Estimates for ideal, clean interfaces

Within ML-predicted r2SCAN+rVV10, a Pt(111)/K₃Bi(0001) junction (remark: this method failed a lab check: work of separation) is found to have a work of separation W_sep of 1.47 J/m2.
a Hf₂Ge(101)/TiB₂(0001) junction was studied in ML-predicted r2SCAN+rVV10, where its work of separation W_sep equals 4.46 J/m2.
a TiAl₃(112)/YGe(001) junction was studied in ML-predicted r2SCAN+rVV10, where its work of separation W_sep equals 1.94 J/m2.
Within ML-predicted r2SCAN+rVV10, Pnnm PtGe2(110) on P63/mmc Ti3Al(10-10) is found to have a work of separation W_sep of 3.43 J/m2.